## triclinic Bi24AuSb7S48 (P1)
ML-r2SCAN+SOC results
conduction spin splitting: 95.0 meV

## tetragonal C15H16F4S2Sn (I4/mcm)
ML-r2SCAN+SOC results
conduction spin splitting: 0.0 meV

## NbAsO4 (Pnna)
ML-r2SCAN+SOC results
conduction spin splitting: 0.0 meV

## rhombohedral SbS24I3 (R3m)
ML-r2SCAN+SOC results
conduction spin splitting: 0.2 meV

## monoclinic Ba4Ga2SiSb2O8 (P21)
ML-r2SCAN+SOC results
conduction spin splitting: 0.1 meV

## CsKBrF (Aem2)
ML-r2SCAN+SOC results
conduction spin splitting: 0.0 meV

## cubic Sr2CeAg2Se5 (F-43m)
ML-r2SCAN+SOC results
conduction spin splitting: 0.4 meV

## Cs4ThMo4O16 (C2/c)
ML-r2SCAN+SOC results
conduction spin splitting: 0.0 meV

## rhombohedral K2UInCl6 (R3)
ML-r2SCAN+SOC results
conduction spin splitting: 32.9 meV

## orthorhombic H5BNCl (Cmc21)
ML-r2SCAN+SOC results
conduction spin splitting: 0.0 meV

## tetragonal LaScV2O8 (I-4m2)
ML-r2SCAN+SOC results
conduction spin splitting: 0.0 meV

## triclinic LaY7Tl8Se16 (P1)
ML-r2SCAN+SOC results
conduction spin splitting: 25.2 meV

## triclinic N24H38Si2 (P-1)
ML-r2SCAN+SOC results
conduction spin splitting: 0.0 meV

## CaSn3I8 (R-3m)
ML-r2SCAN+SOC results
conduction spin splitting: 0.0 meV

## orthorhombic scandium oxyfluoride (Pmmn)
ML-r2SCAN+SOC results
conduction spin splitting: 0.0 meV

## CaBiGaS4 (P21/m)
ML-r2SCAN+SOC results
conduction spin splitting: 0.0 meV

## monoclinic K2NaAgSe3S7 (P21)
ML-r2SCAN+SOC results
conduction spin splitting: 3.1 meV

## CsInAs2O7 (P-1)
ML-r2SCAN+SOC results
conduction spin splitting: 0.0 meV

## Ag2Al2TeSe3 (C2)
ML-r2SCAN+SOC results
conduction spin splitting: 0.0 meV

## C8H6FNO (P21)
ML-r2SCAN+SOC results
conduction spin splitting: 0.0 meV

## monoclinic MgPS2Cl (Pm)
ML-r2SCAN+SOC results
conduction spin splitting: 0.1 meV

## monoclinic SrY2Se4 (P2/m)
ML-r2SCAN+SOC results
conduction spin splitting: 0.0 meV

## trigonal Tl2CI2 (P-3m1)
ML-r2SCAN+SOC results
conduction spin splitting: 0.0 meV

## orthorhombic KAgAc2F8 (Pmmm)
ML-r2SCAN+SOC results
conduction spin splitting: 0.0 meV

## cubic K5Li3Br8 (Ia-3d)
ML-r2SCAN+SOC results
conduction spin splitting: 0.0 meV

## trigonal CsNaCd2P2 (P-3m1)
ML-r2SCAN+SOC results
conduction spin splitting: 0.0 meV

## orthorhombic Ba2ThO4 (Pbca)
ML-r2SCAN+SOC results
conduction spin splitting: 0.0 meV

## monoclinic C12H14CoNaN10O2 (C2/c)
ML-r2SCAN+SOC results
conduction spin splitting: 0.0 meV

## monoclinic KLi7Mg2H6N6 (C2)
ML-r2SCAN+SOC results
conduction spin splitting: 0.0 meV

## TlH2VO4 (P21/c)
ML-r2SCAN+SOC results
conduction spin splitting: 0.0 meV

## cubic NaLi3Pa4O12 (Im-3)
ML-r2SCAN+SOC results
conduction spin splitting: 0.0 meV

## tetragonal CsNaIn2Cl8 (I-4)
ML-r2SCAN+SOC results
conduction spin splitting: 0.0 meV